Properties predicted by machine learning for materials that may not exist (not first-principles results)

| Formula | Functional | Remark | ΦBn [eV] |
|---|---|---|---|
| AuGa2/zinc oxide (000-1) Schottky contact | ML-r2SCAN with HSE06 band edges | this method failed a lab check | 0.01 |
| ZrRu/H-terminated diamond(110) Schottky contact | ML-r2SCAN with HSE06 band edges | this method failed a lab check | 4.42 |
| Au3Cu/β-Ga2O3(100) Schottky contact | ML-r2SCAN with HSE06 band edges | this method failed a lab check | 0.82 |
| yttrium dodecaboride/diamond(001) Schottky contact | ML-r2SCAN with HSE06 band edges | this method failed a lab check | 4.59 |
| WC on Ge(110) | ML-r2SCAN with HSE06 band edges | this method failed a lab check | 0.46 |
| HfSn/InGaP2(110) Schottky contact | ML-r2SCAN with HSE06 band edges | this method failed a lab check | 0.74 |
| tungsten monoboride/indium phosphide (110) Schottky contact | ML-r2SCAN with HSE06 band edges | this method failed a lab check | 0.20 |
| VPd2 on Ga2AsP(110) | ML-r2SCAN with HSE06 band edges | this method failed a lab check | 1.10 |
| HfPd3/cadmium telluride (110) Schottky contact | ML-r2SCAN with HSE06 band edges | this method failed a lab check | 0.14 |
| HfPt3 on N-terminated diamond(110) | ML-r2SCAN with HSE06 band edges | this method failed a lab check | 2.51 |
| ZrBi/AlGaN2(0001) Schottky contact | ML-r2SCAN with HSE06 band edges | this method failed a lab check | 1.25 |
| TiRe/zinc oxide (10-10) Schottky contact | ML-r2SCAN with HSE06 band edges | this method failed a lab check | -0.22 |
| ZrPt3/diamond(001) Schottky contact | ML-r2SCAN with HSE06 band edges | this method failed a lab check | 4.37 |
| NbAu2 on Si(111), with segregated As | ML-r2SCAN with HSE06 band edges | this method failed a lab check | 0.42 |
| PdPb2/β-Ga2O3(100) Schottky contact | ML-r2SCAN with HSE06 band edges | this method failed a lab check | 0.35 |
| vanadium monoboride/InGaP2(001) Schottky contact | ML-r2SCAN with HSE06 band edges | this method failed a lab check | 0.80 |
| ErGa2/zinc oxide (10-10) Schottky contact | ML-r2SCAN with HSE06 band edges | this method failed a lab check; 4f levels left out | -0.42 |
| Mo3S4/boron arsenide (001) Schottky contact | ML-r2SCAN with HSE06 band edges | this method failed a lab check | 1.25 |
| ScPt/β-Ga2O3(100) Schottky contact | ML-r2SCAN with HSE06 band edges | this method failed a lab check | 0.09 |
| VNi2Ga/indium phosphide (110) Schottky contact | ML-r2SCAN with HSE06 band edges | this method failed a lab check | 0.20 |
| Zr2Si on ZnO(0001) | ML-r2SCAN with HSE06 band edges | this method failed a lab check | -0.54 |
| Ti2Ga3 on Si(111), with segregated La | ML-r2SCAN with HSE06 band edges | this method failed a lab check | 0.29 |
| Y3Si5/AlGaN2(0001) Schottky contact | ML-r2SCAN with HSE06 band edges | this method failed a lab check | 1.28 |
| TiOs/silicon(111) Schottky contact | ML-r2SCAN with HSE06 band edges | this method failed a lab check | 0.35 |
| Zr2Pd/3C-SiC(110) Schottky contact | ML-r2SCAN with HSE06 band edges | this method failed a lab check | 0.41 |
| dimolybdenum boride/zinc selenide (110) Schottky contact | ML-r2SCAN with HSE06 band edges | this method failed a lab check | 0.75 |
| ScPd2Ga/gallium nitride (0001) Schottky contact | ML-r2SCAN with HSE06 band edges | this method failed a lab check | 1.05 |
| Ti3Ir/gallium nitride (000-1) Schottky contact | ML-r2SCAN with HSE06 band edges | this method failed a lab check | 0.75 |
| Hf3Rh5/gallium nitride (10-10) Schottky contact | ML-r2SCAN with HSE06 band edges | this method failed a lab check | 0.86 |
| RhGa/gallium phosphide (001) Schottky contact | ML-r2SCAN with HSE06 band edges | this method failed a lab check | 1.27 |
| RhIn/diamond(001) Schottky contact | ML-r2SCAN with HSE06 band edges | this method failed a lab check | 4.50 |
| TaRu/6H-SiC(000-1) Schottky contact | ML-r2SCAN with HSE06 band edges | this method failed a lab check | 1.01 |